{"compound": "CrInMo2O8", "space_group": "P-3m1", "system": "(0001) surface, from the bulk band edges", "method": "ML-HSE", "ionization potential [eV]": 7.18}
{"compound": "(110) Cs2O surface", "space_group": "No. 225", "system": "from the bulk band edges", "method": "ML-HSE", "ionization potential [eV]": 2.49}
{"compound": "(110) CsRb5Zr2OsF19 surface", "space_group": "No. 3", "system": "from the bulk band edges", "method": "ML-HSE", "ionization potential [eV]": 6.83}
{"compound": "(001) CdSnO3 surface", "space_group": "No. 62", "system": "from the bulk band edges", "method": "ML-r²SCAN", "ionization potential [eV]": 6.96}
{"compound": "(101) Cd2Zn2TeS3 surface", "space_group": "No. 5", "system": "from the bulk band edges", "method": "ML-HSE", "ionization potential [eV]": 6.27}
{"compound": "Yb2(C2N4)(HAsN3)2·4H2O", "space_group": "P-1", "system": "(001) surface, from the bulk band edges", "method": "ML-HSE", "ionization potential [eV]": 6.89}
{"compound": "(100) BPO4 surface", "space_group": "No. 82", "system": "from the bulk band edges", "method": "ML-HSE", "ionization potential [eV]": 11.69}
{"compound": "(210) K3ClO surface", "space_group": "No. 221", "system": "from the bulk band edges", "method": "ML-r2SCAN+rVV10", "ionization potential [eV]": 2.42}
{"compound": "(01-11) CsK2HoP2O8 surface", "space_group": "No. 164", "system": "from the bulk band edges", "method": "ML-r²SCAN", "remark": "4f levels left out", "ionization potential [eV]": 5.41}
{"compound": "(101) AgCd2GaTe4 surface", "space_group": "No. 121", "system": "from the bulk band edges", "method": "ML-HSE", "ionization potential [eV]": 5.56}
{"compound": "(20-1) Bi3In5Se12 surface", "space_group": "No. 12", "system": "from the bulk band edges", "method": "ML-r²SCAN", "ionization potential [eV]": 5.86}
{"compound": "KMnGaP3O10", "space_group": "C2/c", "system": "(110) surface, from the bulk band edges", "method": "ML-HSE", "ionization potential [eV]": 6.62}
{"compound": "(021) WO3 surface", "space_group": "No. 14", "system": "from the bulk band edges", "method": "ML-HSE", "ionization potential [eV]": 9.54}
{"compound": "(10-10) La3CdAlS7 surface", "space_group": "No. 173", "system": "from the bulk band edges", "method": "ML-HSE", "ionization potential [eV]": 6.08}
{"compound": "(101) SeO3 surface", "space_group": "No. 14", "system": "from the bulk band edges", "method": "ML-r2SCAN+rVV10", "ionization potential [eV]": 9.59}
{"compound": "(001) SrV(PO4)2 surface", "space_group": "No. 12", "system": "from the bulk band edges", "method": "ML-HSE", "ionization potential [eV]": 5.18}
{"compound": "(101) BaP4Se2 surface", "space_group": "No. 62", "system": "from the bulk band edges", "method": "ML-r2SCAN+rVV10", "ionization potential [eV]": 5.02}
{"compound": "(103) Zn4PSe2I surface", "space_group": "No. 121", "system": "from the bulk band edges", "method": "ML-HSE", "ionization potential [eV]": 6.12}
{"compound": "(001) La2O(CN2)2 surface", "space_group": "No. 15", "system": "from the bulk band edges", "method": "ML-HSE", "ionization potential [eV]": 5.95}
{"compound": "(130) ScAsO4 surface", "space_group": "No. 63", "system": "from the bulk band edges", "method": "ML-HSE", "ionization potential [eV]": 8.87}
{"compound": "Mg5Si2O8Br2", "space_group": "P21/c", "system": "(100) surface, from the bulk band edges", "method": "ML-r²SCAN", "ionization potential [eV]": 7.22}
{"compound": "(011) RbNbSe12O15 surface", "space_group": "No. 62", "system": "from the bulk band edges", "method": "ML-r²SCAN", "ionization potential [eV]": 5.88}
{"compound": "(100) Sr2VWN5 surface", "space_group": "No. 36", "system": "from the bulk band edges", "method": "ML-HSE", "ionization potential [eV]": 4.88}
{"compound": "(11-1) K2Th7Cu4S17 surface", "space_group": "No. 1", "system": "from the bulk band edges", "method": "ML-r²SCAN", "ionization potential [eV]": 5.14}
{"compound": "FeCl2", "space_group": "P-3m1", "system": "(01-13) surface, from the bulk band edges", "method": "ML-r2SCAN+U+rVV10", "ionization potential [eV]": 6.56}
{"compound": "Rb6ZnSe4", "space_group": "P63mc", "system": "(11-20) surface, from the bulk band edges", "method": "ML-r2SCAN+rVV10", "ionization potential [eV]": 2.72}
{"compound": "K2MnP2O7", "space_group": "P-1", "system": "(001) surface, from the bulk band edges", "method": "ML-HSE", "ionization potential [eV]": 4.92}
{"compound": "(010) Cu3GaAl8O15 surface", "space_group": "No. 1", "system": "from the bulk band edges", "method": "ML-HSE", "ionization potential [eV]": 5.86}
{"compound": "(120) Fr3CsBa2H8 surface", "space_group": "No. 2", "system": "from the bulk band edges", "method": "ML-r2SCAN+rVV10", "ionization potential [eV]": 3.49}
{"compound": "(100) Sb2PSe2 surface", "space_group": "No. 12", "system": "from the bulk band edges", "method": "ML-r2SCAN+rVV10", "ionization potential [eV]": 4.70}
{"compound": "(10-11) CaNb2O6 surface", "space_group": "No. 162", "system": "from the bulk band edges", "method": "ML-HSE", "ionization potential [eV]": 8.57}
{"compound": "(01-1) Sr8CrSn7O24 surface", "space_group": "No. 2", "system": "from the bulk band edges", "method": "ML-HSE", "ionization potential [eV]": 6.51}